Estimated by a model fitted to DFT

P63/mmc Pm(0001) on I41/amd TbVO4(100) by ML-predicted r2SCAN+rVV10 (remark: this method failed a lab check: work of separation) → separation work 2.28 J m-2
Pnma MoGe2(001) on Pnma CaH2(001) by ML-predicted r2SCAN+rVV10 (remark: this method failed a lab check: work of separation) → separation work 1.7 J m-2
ScAl₃(111) [Pm3̄m]/NbIr₃(110) [Pm3̄m] stack by ML-predicted r2SCAN+rVV10 → separation work 4.81 J m-2
Im-3m Nb(110) on Fm-3m ZrB12(110) by ML-predicted r2SCAN+rVV10 → separation work 4.92 J m-2
Pt₃Ge(211) [I4/mcm]/Sc₂Si₂O₇(110) [C2/m] stack by ML-predicted r2SCAN+rVV10 (remark: this method failed a lab check: work of separation) → separation work 0.84 J m-2
AgAlSe₂(110) [I4̄2d]/CaAl₄O₇(100) [C2/c] stack by ML-predicted r2SCAN+rVV10 → separation work 1.02 J m-2
Ru(101̄0) [P6₃/mmc]/K₂PdCl₄(201) [P4/mmm] stack by ML-predicted r2SCAN+rVV10 (remark: this method failed a lab check: work of separation) → separation work 0.78 J m-2
NbTe₄(100) [P4/mcc]/Ti₉Se₂(010) [Pbam] stack by ML-predicted r2SCAN+rVV10 → separation work 1.65 J m-2
Ti₃InN(110) [Pm3̄m]/Rb₂HgO₂(001) [I4/mmm] stack by ML-predicted r2SCAN+rVV10 (remark: this method failed a lab check: work of separation) → separation work 3.37 J m-2
GaP(110) [F4̄3m]/KBr(110) [Fm3̄m] stack by ML-predicted r2SCAN+rVV10 → separation work 0.3 J m-2
Pd₃Te₂(110) [Cmcm]/ThCu₂P₂(0001) [P3̄m1] stack by ML-predicted r2SCAN+rVV10 (remark: this method failed a lab check: work of separation) → separation work 1.44 J m-2
CrSb(101̄0) [P6₃/mmc]/Er₂O₂Se(0001) [P3̄m1] stack by ML-predicted r2SCAN+rVV10 (remark: this method failed a lab check: work of separation) → separation work 0.86 J m-2
MnPt(110) [P4/mmm]/Tc(101̄1) [P6₃/mmc] stack by ML-predicted r2SCAN+rVV10 → separation work 4.65 J m-2
Sr(111) coating on thortveitite-structured Y₂Si₂O₇(110) by ML-predicted r2SCAN+rVV10 (remark: this method failed a lab check: a work of adhesion's change between two substrates) → ideal work of separation (W_sep) 0.81 J m-2
Re(0001) coating on wolframite-structured InTaO₄(1̄11) by ML-predicted r2SCAN+rVV10 (remark: this method failed a lab check: a work of adhesion's change between two substrates) → ideal work of separation (W_sep) 1.54 J m-2
Ir(100) [Fm3̄m]/AlAs(110) [F4̄3m] stack by ML-predicted r2SCAN+rVV10 (remark: this method failed a lab check: work of separation) → separation work 4 J m-2